Surrogate-model predictions

{"compound": "Pnma Ni3B(010) on P-3m1 CaMg2As2(10-11)", "method": "ML-r2SCAN+rVV10", "remark": "this method failed a lab check: work of separation", "ideal work of separation (W_sep) [J m⁻²]": 2.27}
{"compound": "I4/m CsAgO(110) on C2/c BiO2(100)", "method": "ML-r2SCAN+rVV10", "ideal work of separation (W_sep) [J m⁻²]": 0.71}
{"compound": "Mo2C (101)/t-ZrO2 (101) stack", "method": "ML-r2SCAN+rVV10", "remark": "this method failed a lab check: work of separation", "ideal work of separation (W_sep) [J m⁻²]": 1.93}
{"compound": "Au (111)/Ti8C5 (01-12) stack", "method": "ML-r2SCAN+rVV10", "ideal work of separation (W_sep) [J m⁻²]": 2.79}
{"compound": "P-6m2 MoP(10-11) on Pnnm CaBr2(010)", "method": "ML-r2SCAN+rVV10", "remark": "this method failed a lab check: work of separation", "ideal work of separation (W_sep) [J m⁻²]": 0.88}
{"compound": "Ru(0001) on VSi2(11−21) (C40 structure)", "method": "ML-r2SCAN+rVV10", "remark": "this method has passed no lab check, and failed one on pairs that react", "separation work [J m⁻²]": 4.84}
{"compound": "NiMnSb (111)/Mo3Ga (100) stack", "method": "ML-r2SCAN+rVV10", "ideal work of separation (W_sep) [J m⁻²]": 3.82}
{"compound": "Na (110)/YAlO3 (010) interface", "method": "ML-r2SCAN+rVV10", "remark": "this method failed a lab check: a work of adhesion's change between two substrates", "separation work [J m⁻²]": 1.78}
{"compound": "Cs (100)/TaNi2 (001) stack", "method": "ML-r2SCAN+rVV10", "ideal work of separation (W_sep) [J m⁻²]": 1.13}
{"compound": "Au (100)/NiSi2 (111) stack", "method": "ML-r2SCAN+rVV10", "ideal work of separation (W_sep) [J m⁻²]": 2.49}
{"compound": "Al3Sc (111)/Ta2B (101) interface", "method": "ML-r2SCAN+rVV10", "remark": "this method has passed no lab check, and failed one on pairs that react", "separation work [J m⁻²]": 3.73}
{"compound": "hexagonal MoS2 (0001)/BaBr2 (001) stack", "method": "ML-r2SCAN+rVV10", "ideal work of separation (W_sep) [J m⁻²]": 0.27}